Estimated by a model fitted to DFT

FeAs₂ (101) (Pnnm) grown on GaSb (100) (F4̄3m) / estimated r2SCAN+rVV10 / W_sep 1.55 J/m^2
CaAgP (101̄0) (P6̄2m) grown on GeTe (100) (Fm3̄m) / estimated r2SCAN+rVV10 / W_sep 1.24 J/m^2
KNdTe₂ (101̄4) (R3̄m) grown on Ca₂Ge (100) (Pnma) / estimated r2SCAN+rVV10 / W_sep 0.74 J/m^2
Ti₅Al₂C₃ (0001) (R3̄m) grown on ZnGeAs₂ (110) (I4̄2d) / estimated r2SCAN+rVV10 (remark: this method failed a lab check: work of separation) / W_sep 3.12 J/m^2